Task: estimate the ML-r2SCAN result for the (101) surface of Sc4CNS2 [P2/m].
Answer: surface energy σ 1.09 J m⁻²

Q: What does ML-HSE06 + spin-orbit coupling give for Ge/Sn1−xGex (x = 0.375) on a (001) Si substrate (remark: this method failed a lab check)?
A: The conduction band discontinuity ΔEc (positive if higher in Sn0.625Ge0.375) is -0.31 eV.

Task: estimate the ML-r2SCAN result for Ir3 W1 [Cmcm].
Answer: bulk elastic modulus 367 GPa

Task: estimate the ML-r2SCAN, from the Fermi surface result for SrLi3Mg2CuNi2 [R3].
Answer: average plasma frequency 3.89 eV

Task: estimate the ML-PBEsol result for In2 La9 N5 Th1 [P4/mmm].
Answer: predicted VBM–CBM gap 0.00 eV

Q: What does ML-r2SCAN+rVV10 give for amorphous Zn62In14Zr14Sn10 oxide (remark: a learned potential made the glass)?
A: The energy of formation ΔEf is -1.98 eV/atom.

Q: What does ML-r2SCAN with HSE06 band edges give for a N interstitial (N_i) in N2 O3 Ti3 [Cm] (remark: further charges may be stable)?
A: The charge-state transition level (0/1-) referenced to the VBM is 1.78 eV.

Q: What does ML-r2SCAN give for Li1 O5 Se2 [P-1]?
A: The predicted VBM–CBM gap is 3.39 eV.

Q: What does ML-HSE06 on a learned potential's paths give for migration of the Co vacancy in Co9 S2 Se6 [Fm-3m] (ion charge: 3, path: the easiest)?
A: The Em is 1.50 eV.

Task: estimate the ML-r2SCAN+rVV10 result for CrN(100) on a SnO2(100) substrate (remark: this method failed a lab check).
Answer: interface separation energy 1.90 J m⁻²

Task: estimate the ML-r2SCAN result for Ca2 Hf1 S6 Te1 [P2_1/c].
Answer: hole effective mass 0.77 m₀

Q: What does ML-r2SCAN give for an isolated Bi impurity in W [Im-3m]?
A: The enthalpy of solution from the pure element is 3.99 eV.

Q: What does ML-DD-RSH-CAM give for a C-on-N substitution (CN) in Al3 Ga3 In2 N8 [P-1] (remark: further charges may be stable)?
A: The charge-state transition level (0/1-) referenced to the VBM is 1.47 eV.

Task: estimate the ML-r2SCAN result for Al2 Ba1 Se3 Si3 Te7 [P2_1] (remark: without LO-TO splitting).
Answer: top zone-centre optical mode 455 1/cm

Q: What does ML-r2SCAN give for Bi4 Ge6 O17 Se1 [P1]?
A: The E_f is -1.55 eV/atom.

Q: What does ML-PBEsol + spin-orbit coupling give for Ba7 Bi3 O2 [I4/mmm]?
A: The electrical resistivity at 300 K is 109 μΩ cm.

Q: What does ML-r2SCAN+rVV10 give for AlPO4(0001) on a KInTe2(100) substrate (remark: this method failed a lab check)?
A: The interface separation energy is 0.87 J m⁻².

Q: What does ML-GW (G0W0@r2SCAN) give for F12 S1 Se1 Ti2 [I-4]?
A: The predicted VBM–CBM gap is 7.38 eV.

Task: estimate the ML-r2SCAN+rVV10 result for R-3m CaCN2(01-12) on F-43m GaAs(100) (remark: this method failed a lab check).
Answer: interface separation energy 0.63 J m⁻²

Task: estimate the ML-HSE06 result for Bi1 Mn1 O4 [Cmcm].
Answer: predicted VBM–CBM gap 2.28 eV

Task: estimate the ML-r2SCAN+rVV10 result for the (20-21) surface of Sr2LaGe3O9 [P-3m1].
Answer: vacuum work function 3.83 eV

Q: What does ML-r2SCAN give for Fe2 Li1 Pd2 [I4/mmm]?
A: The plasma frequency ωp is 5.69 eV.

Q: What does ML-r2SCAN give for Co2 La2 Na4 Si12 Sn1 [P4/mmm]?
A: The E_f is -0.25 eV/atom.

Q: What does ML-r2SCAN+U give for Ba5 Fe3 O15 W2 [C2/m]?
A: The high-frequency dielectric constant is 5.68.